Machine-learning estimates, not calculations

formula; method; remark; ideal work of separation (W_sep) [J/m²]
GaGeTe (0001) [R-3m] covered by LiTl (111) [Pm-3m]; ML-estimated r²SCAN+rVV10; this method failed a lab check: work of separation; 0.5